All values below are estimates from a machine-learned model of what the named method would give, not calculations or measurements. Some random noise has been added.

Turning to the Cu(111)/tetragonal zirconia-type ZrO2(101) interface after the addition of Zr at a dose of 8.8e14 cm^-2 (remark: not checked against measurements), the estimated r2SCAN meta-GGA relaxed work of adhesion amounts to 2.5 J m-2.
[estimated r2SCAN meta-GGA] The work of separation for the W(110)-on-TaN-ended Ta2N(10-11) interface carrying 7.8 atoms of C per square nanometre (remark: not checked against measurements) is 3.2 J m-2.
The short answer is that the estimated r2SCAN meta-GGA film-substrate work of separation (including relaxation, with the impurity remaining on the surface where it is more stable) for Ni(111) on baddeleyite-type ZrO2(001) with C at a coverage of 0.60 ML where the two meet (remark: not checked against measurements) is about 0.52 J m-2.
The entry for a layer of CuPd(110) on a substrate of rutile-type GeO2(110) with N impurities at 3.7e14 cm⁻² sandwiched between them (remark: this method failed a lab check: a work of adhesion's change between two substrates) records the estimated r2SCAN+rVV10 film-substrate work of separation (including relaxation, with the impurity remaining on the surface where it is more stable) as 1.12 J m-2.
